Predictions of a model fitted to DFT for known or invented materials (not simulated directly):

With ML-r2SCAN with HSE06 band edges, we obtain for the Re2P/InAlP2(001) interface (remark: this method failed a lab check) an electron barrier of 1.1 eV.
Calculations on a hexagonal Ti2GaN(0001) contact on rhombohedral B6P(0001) with ML-r2SCAN+rVV10 with HSE06 band edges (remark: this method failed a lab check) yield an electron barrier of 1.1 eV.
With ML-r2SCAN+rVV10, we obtain for triclinic Na2Rb2KCsAs2 (P-1) a hole mass of 2.9 m_e.
Calculations on LaAlV2O8 (P21/m) with ML-DFT (r2SCAN) yield a bulk modulus of 99 GPa.
With ML-r2SCAN+rVV10, we obtain for triclinic Zn4Cd4SeS7 (P1) a shear modulus of 24 GPa.
Calculations on a neutral N monovacancy (V_N) in rhombohedral Ta7Zr9N24 (R3) (in the nitrogen-rich limit) with ML-DFT (r2SCAN) yield a defect formation energy of -0.7 eV.
Calculations on the (110) surface of MnPdRhGa (F-43m) with ML-DFT (r2SCAN) yield a surface energy of 1.5 J/m².
Calculations on rhombohedral SrSc8Cu3S16 (R3m) with ML-hybrid DFT (HSE06) yield a predicted band gap of 0.0 eV.
With ML-DFT (r2SCAN), we obtain for MgZrRh2 (I4/mmm) a predicted band gap of 0.0 eV.
With ML-r2SCAN+rVV10, we obtain for melt-quenched amorphous Al2O3-doped PbO (20.5 mol% Al2O3) (remark: a learned potential made the glass) a Young's modulus of 42 GPa.
With ML-r2SCAN+rVV10, we obtain for tetragonal Mn9ThPuTe13 (P4/nmm) a bulk modulus of 40 GPa.
Calculations on melt-quenched amorphous Al0.47Si0.36Y0.11B0.06OxNy (N/(N+O) = 0.15) with ML-r2SCAN with HSE06's shift (remark: a learned potential made the glass; this method failed a lab check) yield a predicted Tauc gap of 5.5 eV.